Calculated results with some random noise added

compound & space group & case & method & binding energy for F_O(+1) + Mg_Al(0) → F_O–Mg_Al(+1) [eV] \\
\hline
alpha-Al2O3 & R-3c & F_O substitution paired with a Mg_Al substitution & approximate HSE06 & 0.75 \\